Provenance: each value below was estimated by a machine-learned model emulating the named method, and none was calculated or measured. Some random noise has been added.

Property: binding energy of the added interstitial; system: the complex formed when one Co atom in an interstitial position joins the vacancy-centred InV cluster in germanium (remark: all defects neutral); ML-predicted HSE06 value: 2.54 eV.
Our ML-predicted HSE06 estimate of the incremental interstitial binding energy for an interstitial Ag atom added to a vacancy decorated with four N on adjacent substitutional sites in Si (remark: all defects neutral) is 2.05 eV.
For S at an interstitial site and substitutional Ba on the Si site side by side in silicon (remark: all defects neutral), the pairwise binding energy at the ML-predicted HSE06 level of theory is about 2.56 eV.
With the ML-predicted HSE06 functional, the total binding energy (energy released on assembling the neutral cluster from isolated neutral defects) for the vacancy-dopant cluster Ga3TeV in germanium works out to 3.93 eV.
For reference, the ML-predicted HSE06 trap binding energy (last interstitial only, all species neutral, positive if trapped) for S at an interstitial site bound to a vacancy decorated with three Sn on adjacent substitutional sites in Si is 3.8 eV.
According to ML-predicted HSE06, the neutral-interstitial binding energy for the C_i defect bound to a vacancy with four Bi on neighbouring lattice sites in Si (Fd-3m) equals 0.6 eV.
Within ML-predicted HSE06, the binding energy (neutral pair relative to its separate neutral parts, positive if bound) for the first-neighbour pair formed by vanadium on the Si sublattice and P on the Si sublattice in SiGe comes to 0.70 eV.
At the ML-predicted HSE06 level, the trap binding energy (last interstitial only, all species neutral, positive if trapped) for the Sb2V cluster in silicon with the Cu_i defect attached is about 3.2 eV.
For reference, the ML-predicted HSE06 interstitial-to-cluster binding energy for a vacancy whose nearest neighbours include two C in Ge with a single Al interstitial attached (remark: all defects neutral) is 6.17 eV.
ML-predicted HSE06 predicts the pair binding strength (energy by which the neutral pair lies below its separate neutral constituents) for a single Sn atom replacing Ge and Au at a site normally held by Si side by side in SiGe, ordered as zinc blende (the real alloy is random) to be 0.2 eV.
At the ML-predicted HSE06 level, the defect-pair binding energy (all species neutral, positive for attraction) for a defect pair in SiGe, ordered as zinc blende (the real alloy is random) with the Sn_Si substitutional defect next to an extra Mn atom between lattice sites is about 0.13 eV.
Entry for the first-neighbour pair formed by one O atom in an interstitial position and a single Sn atom replacing Si in Si (Fd-3m): ML-predicted HSE06 binding energy (drop in energy from two distant neutral defects to one neutral pair) = 0.1 eV.
If you need the binding energy (separated minus paired, all defects neutral) for the first-neighbour pair formed by the C_Si substitutional defect and a single Ge vacancy in SiGe (F-43m), ML-predicted HSE06 gives -0.3 eV.
The ML-predicted HSE06 result for the defect-defect binding energy of the 1NN complex of interstitial Pd with the Na_Si substitutional defect in SiGe, ordered as zinc blende (the real alloy is random) (remark: all defects neutral) is 2.2 eV.
The ML-predicted HSE06 prediction for the interstitial detachment energy (cost of moving the added interstitial far from the cluster, all species neutral) of Ge (Fd-3m) containing the Ag_i defect attached to the AsV cluster is 3.4 eV.
ML-predicted HSE06 puts the pair dissociation energy (energy needed to split the neutral pair into isolated neutral defects) for the W interstitial and Ga occupying one Ge site on neighbouring sites in SiGe, ordered as zinc blende (the real alloy is random) at 1.35 eV.
Based on ML-predicted HSE06, the neutral-state binding energy for an extra Al atom between lattice sites directly beside the Cr_i defect in SiGe, ordered as zinc blende (the real alloy is random) is estimated at 0.8 eV.
